Calculated results with some random noise added

We ran approximate HSE06 on F on O's site next to Sc on Hf's site in HfZrO4 (Pc) (an ordered alloy) and found that its binding energy for E_F at the CBM (positive means attraction) is -0.01 eV.
We ran approximate HSE06 on a defect pair of a Zn-on-Al substitution and a Hf-on-Al substitution in alpha-Al₂O₃ (R-3c) and found that its binding energy for neutral pair from neutral constituents (positive means attraction) is 6.58 eV.
When a defect pair of a C-on-O substitution and a C-on-O substitution in m-ZrO₂ is calculated with approximate HSE06 (remark: C_O–C_O(+6) may not be converged; a level of C_O–C_O may be missing), the binding energy for C_O••• + C_O••• ⇌ (C_O-C_O)•••••• (positive means attraction) is 2.39 eV.
When a defect pair of an O-on-N substitution and an Al-on-Ga substitution in GaN is calculated with approximate HSE06, the binding energy for E_F at the CBM (positive means attraction) is 0.05 eV.
We ran approximate HSE06 on a defect pair of a Zr-on-Hf substitution and a C-on-O substitution in monoclinic HfO₂ (P2₁/c) (remark: C_O–Zr_Hf(+6) has rearranged away from the named sites; C_O–Zr_Hf(+6) may not be converged; the host may rearrange around C_O(+6); C_O(+6) may not be converged) and found that its binding energy for C_O•••••• + Zr_Hf× ⇌ (C_O-Zr_Hf)•••••• (positive means attraction) is -0.01 eV.
We ran approximate HSE06 on a defect pair of Cr at an interstitial site and a Ga substitutional in Si and found that its binding energy for Ga_Si′ + Crᵢ• + h⁺ ⇌ (Ga_Si-Crᵢ)• (positive means attraction) is 0.35 eV.
We ran approximate HSE06 on a defect pair of a Mg-on-Si substitution and a B-on-C substitution in 4H-SiC (remark: B_C–Mg_Si can rearrange into a lower defect) and found that its binding energy for B_C′ + Mg_Si× ⇌ (B_C-Mg_Si)′ (positive means attraction) is 1.15 eV.
When a defect pair of a N-on-As substitution and a B-on-Ga substitution in GaAs is calculated with approximate HSE06 (remark: B_Ga–N_As(-2) has rearranged away from the named sites), the binding energy for B_Ga× + N_As× + 2 e⁻ ⇌ (B_Ga-N_As)′′ (positive means attraction) is 0.81 eV.
When a defect pair of a Ga self-interstitial and a N-on-O substitution in beta-Ga₂O₃ (C2/m) is calculated with approximate HSE06, the binding energy for N_O′ + Gaᵢ••• ⇌ (N_O-Gaᵢ)•• (positive means attraction) is 2.17 eV.